Properties predicted by machine learning (not first-principles results):

an ML model of a learned potential run on Al0.58Si0.42O1.42N0.19 glass finished: density = 2.69 g/cm^3
ML-r²SCAN+rVV10 run on MoP2 in No. 194 finished: CBM effective mass = 0.52 m0
ML-r²SCAN+rVV10 run on Ir(111) on C-ended MoC(0001) (tungsten carbide structure) (remark: this method failed a lab check) finished: work of separation = 5.78 J m⁻²
ML-r2SCAN meta-GGA run on Hf2V3Ga in R-3c finished: plasma energy ħω_p = 2.32 eV
ML-r2SCAN meta-GGA run on ScMg2In4 in Cmmm finished: estimated bandgap energy = 0.00 eV
ML-r²SCAN+U run on Ca2AlNbO6 in No. 12 finished: bulk modulus B = 186 GPa
ML-r2SCAN meta-GGA run on ZrNb2As in Cmcm, (001) surface finished: WF = 3.82 eV
ML-HSE06+SOC run on In0.0625Al0.1875Ga0.75As–Ga0.5625In0.4375P heterointerface, strained to GaAs (001) (remark: this method failed a lab check) finished: electron barrier from the first layer into the second layer = 0.12 eV
ML-r2SCAN meta-GGA run on Mg2Sn in No. 225, temperature: 300 finished: direction-averaged phonon thermal conductivity of the isotopically pure crystal at 300 K from the Boltzmann transport equation with r2SCAN = 8.8 W/mK
ML-r²SCAN+rVV10 run on Sr2Mg2Bi3 in No. 12 finished: CBM effective mass = 0.249 m0
ML-HSE06 hybrid DFT run on Y3O4Cl in No. 63 finished: estimated bandgap energy = 5.92 eV
ML-r²SCAN with hybrid band edges run on amorphous Tm0.9Ti0.1O0.94N0.4 on 4H-SiC (remark: a learned potential made the glass; this method failed a lab check; 4f levels left out) finished: CBO (insulator minus the semiconductor) = -0.18 eV
ML-r2SCAN meta-GGA run on amorphous SiO2/HfO2 with an oxide layer of Tb, at 10.9×10¹⁴ cations/cm² (remark: a learned potential made the glass; this method failed a lab check; the HfO2 is largely crystalline) finished: ΔVth = -0.410 V
ML-r²SCAN+rVV10 with HSE06 band edges run on NiTiO3 (0001) covered by PbTe (111) finished: hole barrier from the film into the substrate = 2.45 eV
ML-HSE06 hybrid DFT run on LuBiBr6 in No. 5 finished: estimated bandgap energy = 4.35 eV
ML-HSE06 hybrid DFT run on KLiTe in No. 62, vacancy on the Te sublattice (remark: further charges may be stable) finished: ε(+/0) − Ev = 2.09 eV
ML-r²SCAN with HSE06 band edges run on SrPb2O2Br2 in No. 73, Li at the Sr position, in the growth that favours it most (remark: further charges may be stable) finished: defect formation enthalpy with the Fermi energy at midgap = 0.52 eV
ML-r²SCAN+rVV10 with HSE06 band edges run on Fe2B3As5P2 in Pm, O on P's site (remark: further charges may be stable) finished: ε(+/0) − Ev = 0.51 eV
ML-r²SCAN+rVV10 run on Ta (110)/B2O3 (01−11) interface (remark: this method failed a lab check) finished: work of separation = 0.87 J m⁻²
ML-r²SCAN+rVV10 run on Cd8Te2S3O3 in No. 15 finished: average linear thermal expansivity at T = 300 K = 4.6 ×10⁻⁶ K⁻¹
ML-r2SCAN meta-GGA run on Cs4Sn2I3Cl9 in Cm finished: elastic shear modulus = 4.68 GPa
ML-r2SCAN meta-GGA run on CoNbCu (110) surface in No. 129 finished: WF = 4.56 eV
ML-r²SCAN+rVV10 with HSE06 band edges run on Ho (10-11)/TeO3 (0001) stack (remark: this method failed a lab check; 4f levels left out) finished: φBn = -0.16 eV
ML-r²SCAN+rVV10 run on Fm-3m Co2FeAl(100) on Amm2 BaTiO3(010) (remark: this method failed a lab check) finished: work of separation = 1.57 J m⁻²